PrRhS3 (R-3); ML-r2SCAN meta-GGA; optical dielectric constant: 12.0